Estimates, from a fitted model

The room-temperature ML-estimated thermal conductivity of BaY<sub>2</sub>O<sub>4</sub> (barium yttrium oxide) comes to 2.58 W m⁻¹ K⁻¹.

The room-temperature ML-estimated dielectric constant of Sr2CuCrO6 comes to 15.

The room-temperature ML-estimated melting point of Co<sub>3</sub>Ge comes to 1244 K.

The room-temperature ML-estimated characteristic Debye temperature of Sr<sub>2</sub>CuTe<sub>0.81</sub>S<sub>0.19</sub>Cl<sub>6</sub> comes to 203 kelvins.

The room-temperature ML-estimated atomic volume of AgAs<sub>2</sub>O<sub>6</sub>Tl comes to 15.06 Å³/atom.

The room-temperature ML-estimated melting point of ZrGe comes to 2967 K.

The room-temperature ML-estimated melting point of Mn<sub>2</sub>O<sub>6</sub>S (P4<sub>2</sub>/mnm, tetragonal) comes to 1066 K.

The room-temperature ML-estimated lattice constant a of AlYZn (P-62m, hexagonal) comes to 5.97 Angstrom.